{"formula": "RaGa2Si3S4O6", "sg": "P-3", "xc": "ML-r2SCAN", "mean lattice thermal conductivity with one isotope of each element at 300 K by the Boltzmann equation in r2SCAN [W/(m K)]": 2.03}
{"formula": "rhombohedral rubidium lanthanum titanium oxide RbLaTiO4", "sg": "R3m", "case": "at 300 K", "xc": "ML-r2SCAN", "isotopically pure lattice thermal conductivity [W/(m K)]": 3.05}
{"formula": "rhombohedral CaCdAsH", "sg": "R-3m", "case": "temperature: 300", "xc": "ML-r2SCAN", "mean lattice thermal conductivity with one isotope of each element at 300 K by the Boltzmann equation in r2SCAN [W/(m K)]": 2.61}
{"formula": "hexagonal GeSi6C7", "sg": "P6_3", "case": "at 300 K", "xc": "ML-r2SCAN", "isotopically pure lattice thermal conductivity [W/(m K)]": 187}
{"formula": "orthorhombic scandium aluminum tungsten nitride ScAlW2N6", "sg": "Ama2", "case": "at 300 K", "xc": "ML-r2SCAN", "isotopically pure lattice thermal conductivity [W/(m K)]": 10.5}
{"formula": "trigonal strontium manganese oxide SrMn3O4", "sg": "P3_121", "case": "at 300 K", "xc": "ML-r²SCAN+U", "isotopically pure lattice thermal conductivity [W/(m K)]": 2.96}
{"formula": "orthorhombic Y2TeSe2", "sg": "Immm", "case": "temperature: 300", "xc": "ML-r²SCAN+rVV10", "mean lattice thermal conductivity with one isotope of each element at 300 K by the Boltzmann equation in r2SCAN [W/(m K)]": 4.9}
{"formula": "cubic GeC", "sg": "F-43m", "case": "temperature: 300", "xc": "ML-r²SCAN+rVV10", "mean lattice thermal conductivity with one isotope of each element at 300 K by the Boltzmann equation in r2SCAN [W/(m K)]": 323}
{"formula": "tetragonal zinc neodymium sulfide ZnNd2S4", "sg": "I-4", "xc": "ML-r2SCAN", "mean lattice thermal conductivity with one isotope of each element at 300 K by the Boltzmann equation in r2SCAN [W/(m K)]": 1.61}
{"formula": "orthorhombic strontium holmium sulfide SrHo2S4", "sg": "Pnma", "case": "at 300 K", "xc": "ML-r2SCAN", "isotopically pure lattice thermal conductivity [W/(m K)]": 2.55}
{"formula": "rhombohedral Sr2ThGe12O4", "sg": "R-3m", "case": "temperature: 300", "xc": "ML-r2SCAN", "mean lattice thermal conductivity with one isotope of each element at 300 K by the Boltzmann equation in r2SCAN [W/(m K)]": 11.0}
{"formula": "rhombohedral thallium scandium sulfide TlScS2", "sg": "R-3m", "case": "at 300 K", "xc": "ML-r²SCAN+rVV10", "isotopically pure lattice thermal conductivity [W/(m K)]": 2.29}
{"formula": "trigonal CaTiTeO6", "sg": "P-31c", "case": "at 300 K", "xc": "ML-r2SCAN", "isotopically pure lattice thermal conductivity [W/(m K)]": 7.1}
{"formula": "triclinic Cr2IGeO6", "sg": "P1", "case": "at 300 K", "xc": "ML-r²SCAN+U", "isotopically pure lattice thermal conductivity [W/(m K)]": 11.2}
{"formula": "orthorhombic francium gadolinium zinc selenide FrGdZnSe3", "sg": "Cmcm", "xc": "ML-r²SCAN+rVV10", "mean lattice thermal conductivity with one isotope of each element at 300 K by the Boltzmann equation in r2SCAN [W/(m K)]": 1.36}
{"formula": "monoclinic BaSb2Bi4O12", "sg": "C2/c", "case": "at 300 K", "xc": "ML-r2SCAN", "isotopically pure lattice thermal conductivity [W/(m K)]": 1.76}